Machine-learning estimates, not calculations

PdGe(011) (Pnma) deposited on AgGaTe$_{2}$(101) (I$\bar{4}$2d)
functional: ML-predicted r2SCAN+rVV10
remark: this method failed a lab check: work of separation
work of separation: 0.91 J/m²

V$_{3}$Ge(110) (Pm$\bar{3}$n) deposited on CdTe(110) (F$\bar{4}$3m)
functional: ML-predicted r2SCAN+rVV10
remark: this method failed a lab check: work of separation
work of separation: 2.35 J/m²

MgPd(110) (Pm$\bar{3}$m) deposited on Y$_{2}$C(0001) (R$\bar{3}$m)
functional: ML-predicted r2SCAN+rVV10
work of separation: 2.39 J/m²

Ti$_{2}$AlC(0001) (P6$_{3}$/mmc) deposited on TaNi$_{3}$(100) (Pmmn)
functional: ML-predicted r2SCAN+rVV10
work of separation: 4.99 J/m²

copper zinc germanium sulfide (110)/Sr₂GeSe₄(100) junction
functional: ML-predicted r2SCAN+rVV10
work of separation: 0.9 J/m²

Bi$_{4}$Se$_{3}$(0001) (R$\bar{3}$m) deposited on NbAu$_{2}$(11$\bar{2}$0) (P6/mmm)
functional: ML-predicted r2SCAN+rVV10
work of separation: 1.35 J/m²

MoP(10$\bar{1}$0) (P$\bar{6}$m2) deposited on Co$_{2}$Si(001) (Pnma)
functional: ML-predicted r2SCAN+rVV10
work of separation: 3.11 J/m²

Fm-3m PtSn2(111) on P-3m1 MgBe2N2(0001)
functional: ML-predicted r2SCAN+rVV10
remark: this method failed a lab check: work of separation
work of separation: 0.39 J/m²